Machine-learning estimates, not calculations

- theta-Al2O3 (C2/m), complex formed by Be substituting for Al and Ge substituting for Al: ML-predicted HSE06 (remark: shallow levels aren't counted) (+/0) donor level below the conduction band 6.07 eV
- zinc-blende SiC, complex formed by Cl substituting for C and a vacant Si site: surrogate HSE06 (remark: shallow levels aren't counted) (+/0) donor level below the conduction band 0.62 eV
- bixbyite In2O3 (Ia-3), complex formed by S substituting for O and the N interstitial: ML-estimated HSE06 (remark: shallow levels aren't counted) (+/−) transition level below the conduction band 0.36 eV